According to ML-r2SCAN+rVV10, Ni3Se2(11-20) deposited on Sb(0001) (remark: this method failed a lab check) has a work of separation of 1.06 J/m². According to ML-r2SCAN+rVV10, a film of Ag(111) on Si-terminated W5Si3-type W5Si3(110) (remark: this method failed a lab check) has a work of separation of 2.04 J/m². At the ML-r2SCAN level, the (130) face of AlV4 (space group I4/m) shows a work function of 3.98 eV. According to ML-r2SCAN with HSE06 band edges, the In_Zn defect in ZnS (space group R3m) (optimal growth conditions for forming the defect) (remark: further charges may be stable) has a formation energy with Fermi level in mid gap of 0.19 eV. At the ML-HSE06 level, amorphous silicon tantalum indium oxide (Ta/(Si+Ta+In) = 0.25, In/(Si+Ta+In) = 0.03) (remark: a learned potential made the glass) shows an estimated gap with tail states of 5.28 eV. According to ML-r2SCAN with HSE06 band edges, the Ni2Si–AlN(000-1) interface (remark: this method failed a lab check) has an electron barrier of 2.58 eV. According to ML-r2SCAN with HSE06 band edges, the Cs_Ba defect in double perovskite MoZnBa2O6 (remark: further charges may be stable) has a transition level above valence band (0/-1) of 0.79 eV. At the ML-r2SCAN+rVV10 with HSE06 band edges level, a BaSnO3(100)/CsCl(110) stack, coincidence cell 3 shows a valence offset (film less substrate) of 0.73 eV. At the ML-r2SCAN+rVV10 with HSE06 band edges level, a film of Zn(0001) on fluorite-type PbF2(110) shows an electron barrier of 2.15 eV. At the ML-PBEsol level, Al2MoTi5 (space group I4/mmm) shows a bulk modulus of 133 GPa. At the ML-r2SCAN level, NiBa3N6 (space group P6_3/m) shows a shear modulus of 20.3 GPa. At the ML-r2SCAN level, AlCoK2O4 (space group P-3m1) shows a shear modulus of 91 GPa. According to ML-r2SCAN+D4, PtSiS (space group Pca2_1) (temperature: 300) has a mean lattice thermal conductivity with one isotope of each element at 300 K by the Boltzmann equation in r2SCAN of 39 W/(m K). According to ML-r2SCAN, amorphous C85Al11Nb4 (remark: a learned potential made the glass) has a formation energy of 0.26 eV/atom. At the ML-r2SCAN level, Ca6SrZr(BO3)6 (space group R-3) shows an electronic permittivity of 3.05. According to ML-r2SCAN+rVV10 with HSE06 band edges, S vacancy in PdPt4S5 (space group P42/m) (in the growth that favours it most) (remark: further charges may be stable) has a formation energy with Fermi level in mid gap of 2.49 eV. According to ML-HSE06 + spin-orbit coupling, In0.4375Ga0.5625As0.75P0.25/HgZnSe (56.25% Hg) on a (110) AlP0.1875Sb0.8125 substrate (remark: this method failed a lab check) has an electron barrier from the first layer into the second of -0.24 eV. According to ML-r2SCAN, the PtSi–6H-SiC(000-1) interface has an interface energy of 1.33 J/m². According to ML-r2SCAN, Sm3Sb5O12 (space group I-43m) has a mean lattice thermal conductivity with one isotope of each element at 300 K by the Boltzmann equation in r2SCAN of 1.59 W/(m K). At the ML model of the study of adsorption in HSE06 (starting from r2SCAN+rVV10's structures) level, the (10-12) surface of Cs2Zr2Ag2S3O3 (space group P3) shows an adsorption energy of CO by HSE06 of -0.54 eV. According to ML-DD-RSH-CAM, Po vacancy in Cr3As2Po5 (space group I-43m) (remark: further charges may be stable) has a transition level above valence band (0/-1) of 0.40 eV. At the ML-HSE06 level, the N_O defect in SrKBO3 (space group P6_3/mmc) (remark: further charges may be stable) shows a transition level above valence band (0/-1) of 2.87 eV. At the ML-r2SCAN level, ZrScSi (space group P6_3/mmc) shows a bulk modulus of 103 GPa. According to ML-r2SCAN, Zr6MnCu2Te3Au3 (space group R-3m) has a shear modulus of 41.5 GPa. At the ML-r2SCAN level, Sr9Th2TeN8 (space group P-3m1) (at 300 K) shows an isotopically pure lattice thermal conductivity of 2.25 W/(m K). At the ML-r2SCAN+rVV10 level, amorphous Hf39Ag35Al26 oxide (remark: a learned potential made the glass) shows a density of 7.70 g/cm³. According to ML-r2SCAN+rVV10, PdCs2Se2 (space group Immm) has a mean electron effective mass of 0.89 m_e. At the ML-r2SCAN+rVV10 with HSE06 band edges level, NbAu2(10-10)/CaSc2O4(001) (remark: this method failed a lab check) shows an electron barrier of 0.96 eV. At the ML-r2SCAN+rVV10 level, C15H15N3O5Pt (space group P-1) shows an estimated band gap of 2.27 eV. According to ML-r2SCAN+U+rVV10, YFeI6 (space group P-31m) has a formation energy of -0.89 eV/atom. At the ML-r2SCAN+rVV10 with HSE06 band edges level, PrB6(111)/Al4C3(0001) (remark: this method failed a lab check; 4f levels left out) shows an electron barrier of 0.77 eV. At the ML-r2SCAN+U level, the (001) face of Ba2FeO5Sc (space group Pbam) (from the bulk band edges) shows an ionization energy of 4.81 eV.